Calculated results with some random noise added

When a Mg atom occupying a Hf site beside Mg replacing a Hf atom in monoclinic HfO2 is calculated with approximate HSE06 (remark: the host may rearrange around Mg_Hf–Mg_Hf(+1); a lower state of Mg_Hf–Mg_Hf(+1) may be missing; the host may rearrange around Mg_Hf–Mg_Hf(0)), the ε(+1/0) − E_V is 0.15 eV.
When a single N vacancy in the first coordination shell of O on the N sublattice in beta-Si3N4 in P63/m is calculated with approximate HSE06 (remark: O_N–v_N(-2) has rearranged away from the named sites; the host may rearrange around O_N–v_N(-3)), the thermodynamic charge transition level (-2/-3) from the valence band is 5.52 eV.
We ran approximate HSE06 on the V_O-H_i complex in Si2N2O in Cmc21 and found that its location of ε(-1/-2) above the valence band edge is 5.9 eV.
We ran approximate HSE06 on Cl at an O site in monoclinic ZrO2 in P21/c and found that its location of ε(0/-1) above the valence band edge is 5.81 eV.
We ran approximate HSE06 on a single S atom replacing C in the first coordination shell of an empty Si lattice site in 4H-SiC (remark: S_C–v_Si can rearrange into a lower defect) and found that its -1/-2 ionization level above the VBM is 1.72 eV.
We ran approximate HSE06 on Pt in place of one Si atom paired with a C atom at an interstitial site in diamond cubic Si in Fd-3m (remark: Pt_Si–C_i(0) can rearrange into a lower defect; the host may rearrange around Pt_Si–C_i(0); Pt_Si–C_i can rearrange into a lower defect) and found that its energy of the +1/0 transition above the valence band top is 0.34 eV.
We ran approximate HSE06 on Al on Ga's site next to Ca on Ga's site in monoclinic Ga2O3 and found that its thermodynamic +1/0 level above the valence band is 0.81 eV.
When the W-on-Hf substitution in the first coordination shell of one N atom in place of a host O atom in Hf0.5Zr0.5O2 in hafnia's polar orthorhombic form, with Hf and Zr in alternate (001) planes is calculated with approximate HSE06 (remark: some electrons of N_O–W_Hf(-4) may be the host's own; a level of N_O–W_Hf may be missing), the transition level above valence band (-3/-4) is 5.42 eV.